# Surrogate-model predictions for materials that may not exist (not first-principles results)

We ran ML-r²SCAN+rVV10 on ReIn2Tl4Np2Br15 in P4/mmm and found that its mean electron effective mass is 10.0 electron masses.
When CdPb2O2IBr in Cm is calculated with ML-r²SCAN+rVV10, the mean electron effective mass is 0.49 electron masses.
When YSiS3 in P21/c is calculated with ML-r²SCAN+rVV10, the mean electron effective mass is 1.42 electron masses.
We ran ML-r2SCAN on Cd2AlRhO5 (cadmium aluminum rhodium oxide) in Cmc21 and found that its mean electron effective mass is 0.35 electron masses.